Surrogate-model predictions

## RuAl (110)/Pt (100) stack
surrogate r²SCAN+rVV10 results
work per unit area to separate the interface into two free surfaces: 4.71 J/m²

## P4/nmm LiOH(001) on Pmc21 ScAlN2(010) [wurtzite (10-10)]
surrogate r²SCAN+rVV10 results
work per unit area to separate the interface into two free surfaces: 1.87 J/m²

## PtIn2 (110)/Zn (0001) stack
surrogate r²SCAN+rVV10 results
work per unit area to separate the interface into two free surfaces: 1.48 J/m²

## P63/mmc Ru(10-10) on Fm-3m InTe(110)
surrogate r²SCAN+rVV10 results
work per unit area to separate the interface into two free surfaces: 2.61 J/m²

## K (110) bonded to Co2Si-structured Ni2Si (210)
surrogate r²SCAN+rVV10 results
remark: this method has passed no lab check, and failed one on pairs that react
reversible work per unit area to separate the interface into two free surfaces: 1.25 J/m²

## Pm-3m CoGa(111) on Fm-3m MgO(100)
surrogate r²SCAN+rVV10 results
remark: this method failed a lab check: work of separation
work per unit area to separate the interface into two free surfaces: 0.94 J/m²

## YGa2 (11-20)/MoP (10-11) stack
surrogate r²SCAN+rVV10 results
work per unit area to separate the interface into two free surfaces: 2.98 J/m²

## Li (100)/TmTl (110) stack
surrogate r²SCAN+rVV10 results
work per unit area to separate the interface into two free surfaces: 1.42 J/m²

## Pnma ThS2(011) on P2/c MgWO4(110)
surrogate r²SCAN+rVV10 results
work per unit area to separate the interface into two free surfaces: 1.07 J/m²

## K (111)/Ti5Si3 (0001) stack
surrogate r²SCAN+rVV10 results
work per unit area to separate the interface into two free surfaces: 1.09 J/m²

## Cmcm LaRh(010) on P63/mmc Mg(0001)
surrogate r²SCAN+rVV10 results
work per unit area to separate the interface into two free surfaces: 1.25 J/m²

## Ta2AlC (0001)/Ru (10-10) stack
surrogate r²SCAN+rVV10 results
work per unit area to separate the interface into two free surfaces: 6.4 J/m²

## Fe3Al2Si4 (021)/Ru (0001) stack
surrogate r²SCAN+rVV10 results
work per unit area to separate the interface into two free surfaces: 4.81 J/m²

## P63/mmc Ti2GaC(0001) on Fm-3m InTe(110)
surrogate r²SCAN+rVV10 results
work per unit area to separate the interface into two free surfaces: 2.94 J/m²

## Ti5Si3 (10-10)/ZnSnF6 (01-12) stack
surrogate r²SCAN+rVV10 results
remark: this method failed a lab check: work of separation
work per unit area to separate the interface into two free surfaces: 3.6 J/m²

## Ag2SeO4 (011)/Li2S (110) stack
surrogate r²SCAN+rVV10 results
work per unit area to separate the interface into two free surfaces: 1.33 J/m²

## Pnnm CaBr2(010) on P42/mnm SnO2(110)
surrogate r²SCAN+rVV10 results
work per unit area to separate the interface into two free surfaces: 1.19 J/m²

## MnGa (001)/LaS (100) stack
surrogate r²SCAN+rVV10 results
work per unit area to separate the interface into two free surfaces: 1.6 J/m²

## Fd-3m YNi2(100) on I41md NbP(001)
surrogate r²SCAN+rVV10 results
work per unit area to separate the interface into two free surfaces: 3.6 J/m²

## Ga (100)/CaI2 (0001) stack
surrogate r²SCAN+rVV10 results
remark: this method failed a lab check: work of separation
work per unit area to separate the interface into two free surfaces: 0.28 J/m²

## Cu (100)/NaTmS2 (10-14) stack
surrogate r²SCAN+rVV10 results
remark: this method failed a lab check: work of separation
work per unit area to separate the interface into two free surfaces: 1.29 J/m²

## ThN (111)/Cu (111) stack
surrogate r²SCAN+rVV10 results
work per unit area to separate the interface into two free surfaces: 3.26 J/m²

## NbTe4 (111)/YCo5 (11-21) stack
surrogate r²SCAN+rVV10 results
work per unit area to separate the interface into two free surfaces: 2.3 J/m²

## CuAu (101) bonded to rutile-structured RuO2 (100)
surrogate r²SCAN+rVV10 results
remark: this method has passed no lab check, and failed one on pairs that react
reversible work per unit area to separate the interface into two free surfaces: 1.44 J/m²

## CaAgP (10-10)/SnSe (100) (Pnma) stack
surrogate r²SCAN+rVV10 results
work per unit area to separate the interface into two free surfaces: 1.02 J/m²

## Fm-3m HfC(100) on Fm-3m TaN(100)
surrogate r²SCAN+rVV10 results
work per unit area to separate the interface into two free surfaces: 1.91 J/m²

## I4/mmm In(110) on I41/a CaZnF4(001)
surrogate r²SCAN+rVV10 results
remark: this method failed a lab check: work of separation
work per unit area to separate the interface into two free surfaces: 0.28 J/m²

## Ca2Sn (001)/SrSi6N8 (010) stack
surrogate r²SCAN+rVV10 results
work per unit area to separate the interface into two free surfaces: 1.7 J/m²

## LaPd3 (100)/ZrGe2 (001) stack
surrogate r²SCAN+rVV10 results
work per unit area to separate the interface into two free surfaces: 3.09 J/m²

## tetragonal YSi2 (001)/IrGe4 (10-10) stack
surrogate r²SCAN+rVV10 results
work per unit area to separate the interface into two free surfaces: 1.95 J/m²

## V2AlC (0001)/TlAgTe (101) stack
surrogate r²SCAN+rVV10 results
remark: this method failed a lab check: work of separation
work per unit area to separate the interface into two free surfaces: 2.37 J/m²

## P-3m1 PtTe2(0001) on P4/nmm BaHI(001)
surrogate r²SCAN+rVV10 results
remark: this method failed a lab check: work of separation
work per unit area to separate the interface into two free surfaces: 0.2 J/m²